Crystal	Theory	Remark	Electron barrier from the first layer into the second [eV]
Cd0.0625Mg0.9375S–GaAs0.3125P0.6875 heterointerface, strained to Ge (110)	ML-HSE06+SOC	this method failed a lab check	-0.27
Al0.4375Ga0.5625As–In0.375Al0.0625Ga0.5625As0.625P0.375 heterointerface, strained to GaAs (001)	ML-HSE06+SOC	this method failed a lab check	-0.42
Al0.375Ga0.625As–In0.1875Al0.25Ga0.5625Sb heterointerface, strained to In0.375Al0.625As (001)	ML-HSE06+SOC	this method failed a lab check	0.20
GaAs–GaAs0.5625P0.4375 heterointerface, strained to Al0.4375Ga0.5625P (001)	ML-HSE06+SOC	this method failed a lab check	0.10
AlAs–GaP0.6875Sb0.3125 heterointerface, strained to GaAs (110)	ML-HSE06+SOC	this method failed a lab check	0.25
In0.25Ga0.75As0.75Sb0.25/In0.875Ga0.125P on InP0.9375Sb0.0625(001)	ML-HSE06+SOC	this method failed a lab check	0.19
In0.25Al0.6875Ga0.0625As–MgS0.875Se0.125 heterointerface, strained to Ge (110)	ML-HSE06+SOC	this method failed a lab check	0.22
Al0.1875Ga0.8125As0.25Sb0.75–In0.875Al0.125As0.1875P0.8125 heterointerface, strained to GaSb (001)	ML-HSE06+SOC	this method failed a lab check	-0.25
In0.4375Ga0.5625P/Si0.625Ge0.375 on Si0.25Ge0.75(001)	ML-HSE06+SOC	this method failed a lab check	-0.49
InP/In0.125Al0.4375Ga0.4375P on GaAs(001)	ML-HSE06+SOC	this method failed a lab check	0.18
Si0.46875Ge0.5Sn0.03125–Si heterointerface, strained to Si0.5Ge0.5 (001)	ML-HSE06+SOC	this method failed a lab check	-0.48
AlAs–GaAs0.75Sb0.25 heterointerface, strained to GaP (001)	ML-HSE06+SOC	this method failed a lab check	0.31
InAs–Al0.125Ga0.875As0.9375P0.0625 heterointerface, strained to AlP (001)	ML-HSE06+SOC	this method failed a lab check	0.88
Al0.25Ga0.75As–Zn0.9375Mg0.0625Se heterointerface, strained to GaAs (110)	ML-HSE06+SOC	this method failed a lab check	-0.16
Hg0.125Mg0.875S0.9375Se0.0625/In0.375Al0.625As0.6875Sb0.3125 on InP(001)	ML-HSE06+SOC	this method failed a lab check	0.23
In0.0625Al0.625Ga0.3125As0.9375P0.0625–GaAs heterointerface, strained to InP (001)	ML-HSE06+SOC	this method failed a lab check	-0.50
CdS0.125Se0.875–Zn0.9375Cd0.0625Te heterointerface, strained to Hg0.1875Cd0.8125Se (110)	ML-HSE06+SOC	this method failed a lab check	1.31
In0.5625Ga0.4375As0.875P0.125–Al0.625Ga0.375As heterointerface, strained to GaAs (001)	ML-HSE06+SOC	this method failed a lab check	0.67
GaAs0.625P0.375–GaAs heterointerface, strained to AlAs (001)	ML-HSE06+SOC	this method failed a lab check	-0.21
AlSb–GaP heterointerface, strained to GaSb (001)	ML-HSE06+SOC	this method failed a lab check	-1.03
Al0.0625Ga0.9375As0.4375Sb0.5625–In0.5625Al0.4375P heterointerface, strained to AlSb (001)	ML-HSE06+SOC	this method failed a lab check	0.27
In0.875Al0.125As0.8125P0.1875–CdS heterointerface, strained to GaAs (001)	ML-HSE06+SOC	this method failed a lab check	-0.21
InAs0.5625P0.4375–In0.5Al0.5Sb heterointerface, strained to GaSb (001)	ML-HSE06+SOC	this method failed a lab check	1.10
ZnSe/In0.1875Al0.1875Ga0.625P on GaAs(001)	ML-HSE06+SOC	this method failed a lab check	0.09